Surrogate-model predictions for possibly hypothetical materials:

Calculations on a La0.5Bi0.5ScO3/CaZrO3 heterostructure, (001) orientation, at the in-plane lattice constant of BiAl0.25Sc0.75O3 with an ML model of a dielectric-dependent hybrid + spin-orbit coupling (remark: this method failed a lab check) yield a valence-band edge of the first layer above that of the second layer of 1.30 eV.

With ML-r2SCAN with hybrid band edges, we obtain for amorphous Si0.7Zn0.3O1.7 on Ge (remark: a learned potential made the glass; this method failed a lab check) a ΔEc (insulator minus the semiconductor) of 3.05 eV.

Calculations on V7SbO20 [P4/n] with ML-r2SCAN+rVV10 yield a static dielectric constant κ of 63.8.

Calculations on an In0.125Al0.625Ga0.25N/Al0.1875Ga0.8125N heterostructure, (10−10) orientation, at the in-plane lattice constant of ZnO with ML-HSE06 + spin-orbit coupling (remark: this method failed a lab check) yield a conduction-band edge of the second layer above that of the first layer of -0.11 eV.

With ML-r2SCAN+rVV10, we obtain for amorphous Ta48Zn35Al17 oxide (remark: a learned potential made the glass) a modulus of elasticity of 98 GPa.

With ML-DFT (r2SCAN), we obtain for LaAuCa2Ge [I4mm] a ρ(300 K) of 80 μΩ-cm.

With ML-DFT (r2SCAN), we obtain for the (100) surface of Ca3YSi4 [Pmm2] a γ_surf of 0.91 J m⁻².

With ML-r2SCAN+rVV10, we obtain for the (001) surface of NaSn6Se24MoTe32 [Cm] a γ_surf of 0.22 J m⁻².